Machine-learning estimates, not calculations

We ran ML-predicted DFT-HSE06 on Li on In's site next to a vacancy of In in bixbyite In2O3 [Ia-3] and found that its binding energy Eb for Li_In^• + V_In^• ⇌ (Li_In–V_In)^•• (positive if bound) is 1.31 eV.
We ran estimated DFT-HSE06 on a defect pair of aluminum incorporated on the gallium sublattice and yttrium incorporated on the gallium sublattice in gallium mononitride (GaN) and found that its binding energy Eb for Al_Ga^× + Y_Ga^× ⇌ (Al_Ga–Y_Ga)^× (positive if bound) is 0.03 eV.